Approximate values from a learned model for materials that may not exist:

[ML-hybrid DFT (HSE06)] AgScP₂O₆ (P-31c, No. 163), F incorporated on the O sublattice (remark: further charges may be stable): ε(+/0) − Ev = 3.11 eV
[ML-DFT (r2SCAN)] stack with a mixed oxide of tungsten (50%) and samarium (50%) between amorphous SiO₂ and amorphous HfO₂ (remark: a learned potential made the glass; this method failed a lab check; the HfO2 is largely crystalline): threshold-voltage change (ΔVTH) = -0.287 V